Machine-learning estimates, not calculations

Q: What does surrogate HSE06 give for Ca on In's site next to Mn on Zn's site in InGaZnO4 (P2/m) (an ordered alloy) (remark: shallow levels aren't counted)?
A: The (+2/+1) level measured from the valence band maximum is 0.31 eV.

Q: What does ML-HSE06 give for an interstitial Li atom with the Sc-on-Si substitution as its nearest neighbour in 4H-SiC (P63mc) (remark: shallow levels aren't counted)?
A: The +1/0 charge-state transition energy above the VBM is 0.12 eV.